Machine-learning estimates, not calculations

Compound	Method	Remark	W_sep [J m-2]
tetragonal MgF2(100)/hexagonal Si3N4(11-20) interface	ML-r2SCAN+rVV10	-	1.03
Pnnm PtGe2(010) on P-3m1 BaMg2Sb2(10-11)	ML-r2SCAN+rVV10	this method failed a lab check: work of separation	0.86
cubic Ir(111)/orthorhombic Co2Si(001) interface	ML-r2SCAN+rVV10	-	4.86
Ga(010) bonded to CoSi2(110) (fluorite type)	ML-r2SCAN+rVV10	this method has passed no lab check, and failed one on pairs that react	2.42
cubic Ta(100)/monoclinic ZrO2(110) interface	ML-r2SCAN+rVV10	this method failed a lab check: work of separation	2.2
cubic BaO(100)/tetragonal Sr2TiO4(110) interface	ML-r2SCAN+rVV10	-	0.56
cubic ZrMo2(100)/hexagonal Sr(0001) interface	ML-r2SCAN+rVV10	-	2.06
Fd-3m LuRh2(110) on Pbca HfO2(010)	ML-r2SCAN+rVV10	this method failed a lab check: work of separation	2.02